Estimates from a network trained on simulations for materials that may not exist (not first-principles results):

compound & method & remark & result \\
\hline
cubic MgAl$_2$O$_4$(100) on monoclinic As$_2$Se$_3$(010) & ML-r2SCAN+rVV10 with HSE06 band edges & - & valence-band edge of MgAl$_2$O$_4$ above that of As$_2$Se$_3$ -3.1 eV \\
cubic ZnS(111)A on palmierite-type Sr$_3$V$_2$O$_8$(0001), lattice match 2 & ML-r2SCAN+rVV10 with HSE06 band edges & - & valence-band edge of ZnS above that of Sr$_3$V$_2$O$_8$ 2.3 eV \\
t-ZrO$_2$(100) on rhombohedral Bi$_2$Te$_2$S(0001) & ML-r2SCAN+rVV10 with HSE06 band edges & - & valence-band edge of ZrO$_2$ above that of Bi$_2$Te$_2$S -1.6 eV \\
orthorhombic BiInO$_3$(100) on rhombohedral MgCN$_2$(01$\bar{1}$2) & ML-r2SCAN+rVV10 with HSE06 band edges & - & valence-band edge of BiInO$_3$ above that of MgCN$_2$ -0.5 eV \\
zircon-type YVO$_4$(100) on tetragonal Dy$_2$O$_2$Te(101) & ML-r2SCAN+rVV10 with HSE06 band edges & 4f levels left out & valence-band edge of YVO$_4$ above that of Dy$_2$O$_2$Te -4.0 eV \\
Pnnm RuSb2(101) on P42/ncm AuBr(001) & ML-r2SCAN+rVV10 with HSE06 band edges & - & valence-band edge of RuSb$_2$ above that of AuBr 1.1 eV \\
C2/c Bi2Se3O10(100) on R-3m KHoS2(0001) & ML-r2SCAN+rVV10 with HSE06 band edges & 4f levels left out & valence-band edge of Bi$_2$Se$_3$O$_{10}$ above that of KHoS$_2$ -3.5 eV \\
tetragonal CuGaTe$_2$(110) on orthorhombic Ca$_2$Si(001) & ML-r2SCAN+rVV10 with HSE06 band edges & - & valence-band edge of CuGaTe$_2$ above that of Ca$_2$Si -0.5 eV \\
cubic BAs(111)B on trigonal BaMg$_2$Bi$_2$(0001) & ML-r2SCAN+rVV10 with HSE06 band edges & - & valence-band edge of BAs above that of BaMg$_2$Bi$_2$ 0.0 eV \\
tetragonal SmSF(001) on cubic Ge(111) & ML-r2SCAN+rVV10 with HSE06 band edges & 4f levels left out & valence-band edge of SmSF above that of Ge -2.3 eV \\
monoclinic HfSe$_3$(101) on cubic BaSnO$_3$(100) & ML-r2SCAN+rVV10 with HSE06 band edges & - & valence-band edge of HfSe$_3$ above that of BaSnO$_3$ 2.3 eV \\
Fm-3m SrSe(100) on Fd-3m Ge(110) & ML-r2SCAN+rVV10 with HSE06 band edges & - & valence-band edge of SrSe above that of Ge -1.7 eV \\
B1 LiF(100) on orthorhombic PtGeSe(010) & ML-r2SCAN+rVV10 with HSE06 band edges & - & valence-band edge of LiF above that of PtGeSe -3.6 eV \\
cubic PbS(110) on tetragonal Bi$_2$OS$_2$(001), lattice match 2 & ML-r2SCAN+rVV10 with HSE06 band edges & - & valence-band edge of PbS above that of Bi$_2$OS$_2$ 0.8 eV \\
orthorhombic In$_4$Se$_3$(010) on ilmenite-type CaSnO$_3$(10$\bar{1}$4) & ML-r2SCAN+rVV10 with HSE06 band edges & - & valence-band edge of In$_4$Se$_3$ above that of CaSnO$_3$ 3.4 eV \\
C2/m BiS2(10-1) on Fm-3m CaS(100) & ML-r2SCAN+rVV10 with HSE06 band edges & - & valence-band edge of BiS$_2$ above that of CaS 0.5 eV \\